Machine-learning estimates, not calculations

hexagonal Li3P(10-10) grown on orthorhombic Ag5SbS4(110) by estimated r²SCAN+rVV10 → interfacial work of separation 0.6 J m-2
tetragonal V5Si3(100) grown on monoclinic MgWO4(010) by estimated r²SCAN+rVV10 (remark: this method failed a lab check: work of separation) → interfacial work of separation 2.23 J m-2
WC-type MoP(10-11) grown on fluorite-type NiSi2(110) by estimated r²SCAN+rVV10 → interfacial work of separation 2.88 J m-2
fcc Pb(111) grown on tetragonal WSi2(101) by estimated r²SCAN+rVV10 → interfacial work of separation 1.58 J m-2
orthorhombic ZrPtGe(101) grown on orthorhombic AlInN2(010) [wurtzite (10-10)] by estimated r²SCAN+rVV10 (remark: this method failed a lab check: work of separation) → interfacial work of separation 2.34 J m-2
orthorhombic LiC(011) grown on orthorhombic Sr2SnS4(100) by estimated r²SCAN+rVV10 → interfacial work of separation 0.53 J m-2
P4/mmm FePt(001) on Pnma SrSnO3(001) by estimated r²SCAN+rVV10 (remark: this method failed a lab check: work of separation) → interfacial work of separation 2.65 J m-2
Mo-ended MoB2(0001) (rhombohedral MoB2 type)–Co(0001) interface by estimated r²SCAN+rVV10 (remark: this method has passed no lab check, and failed one on pairs that react) → interfacial work of separation 4.9 J m-2
SrMoO4(112) (scheelite type)–TiN(001) interface by estimated r²SCAN+rVV10 (remark: this method failed a lab check: a work of adhesion's change between two substrates) → interfacial work of separation 0.75 J m-2
orthorhombic Zn2SnO4(001) [spinel (100)] grown on tetragonal Sr2ZnN2(001) by estimated r²SCAN+rVV10 → interfacial work of separation 1.78 J m-2
cubic ScPd3(110) grown on tetragonal ZrAl3(101) by estimated r²SCAN+rVV10 → interfacial work of separation 4.06 J m-2
N-ended Ta2N(0001) (ε-Fe2N type)–Pt(001) interface by estimated r²SCAN+rVV10 (remark: this method has passed no lab check, and failed one on pairs that react) → interfacial work of separation 2.8 J m-2
Cmcm TaB(001) on P63/mmc Os(10-10) by estimated r²SCAN+rVV10 → interfacial work of separation 6.77 J m-2
orthorhombic AuSn4(010) grown on tetragonal Ba2Nb5O9(001) by estimated r²SCAN+rVV10 → interfacial work of separation 1 J m-2
P42/ncm AuI(001) on P3121 Te(10-10) by estimated r²SCAN+rVV10 → interfacial work of separation 0.21 J m-2
cubic Ir(111) grown on trigonal AgScSe2(0001) by estimated r²SCAN+rVV10 (remark: this method failed a lab check: work of separation) → interfacial work of separation 1.53 J m-2
C15 NdPt2(100) grown on fcc Au(111) by estimated r²SCAN+rVV10 → interfacial work of separation 2.62 J m-2
hexagonal Cr2AlC(0001) grown on cubic CoAl(100) by estimated r²SCAN+rVV10 → interfacial work of separation 5.87 J m-2
P4/nmm HfSiS(001) on P63mc ZnO(10-10) by estimated r²SCAN+rVV10 (remark: this method failed a lab check: work of separation) → interfacial work of separation 0.6 J m-2
monoclinic Cu2SiS3(010) grown on cubic ZnSe2(110) by estimated r²SCAN+rVV10 → interfacial work of separation 0.64 J m-2
NaTaO3(120) (orthorhombic perovskite type)–Zn(0001) interface by estimated r²SCAN+rVV10 (remark: this method failed a lab check: a work of adhesion's change between two substrates) → interfacial work of separation 0.4 J m-2
columbite CaNb2O6(100) grown on monoclinic BiO2(100) by estimated r²SCAN+rVV10 → interfacial work of separation 2.27 J m-2
tetragonal ZnP2(001) grown on orthorhombic Si2N2O(110) by estimated r²SCAN+rVV10 → interfacial work of separation 1.89 J m-2
Pa-3 CuS2(110) on R-3m B13C2(01-12) by estimated r²SCAN+rVV10 → interfacial work of separation 2.67 J m-2